Zn2Si4Ni3Sn6Pd5 in Pmmn
functional: ML-DFT (r2SCAN)
estimated band gap: 0.00 eV

AlHfBOxNy glass (Al:Hf:B = 53:30:17, O:N = 58:42)
functional: ML-r²SCAN+rVV10
remark: a learned potential made the glass
Young's modulus: 159 GPa

Ag₂GaCl₆ (silver gallium chloride) in No. 15
functional: ML-r²SCAN+rVV10
energy of formation: -0.92 eV per atom

intermetallic Ti₈ReGa₇ in No. 221
functional: ML-DFT (r2SCAN)
bulk modulus: 136 GPa

intermetallic Ag₆InGa₂ in No. 2
functional: ML-DFT (r2SCAN)
shear modulus: 21.6 GPa

VGeMoPd in No. 6
functional: ML-DFT (r2SCAN)
estimated band gap: 0.00 eV

HfSn2O4 in P42/mbc, Hf migration by the interstitial mechanism, charge: 2, path: the easiest
functional: ML-HSE06 on a learned potential's paths
migration barrier: 1.71 eV

As₀.₀₅Te₀.₇₇S₀.₁₈ glass
functional: ML-r²SCAN+rVV10
remark: a learned potential made the glass
Young's modulus: 18.4 GPa